Task: estimate the ML-r²SCAN result for monoclinic Ba₅Mg₃CuSn₂Pd₂ [P2₁/m, No. 11].
Answer: cohesion energy 3.08 eV atom⁻¹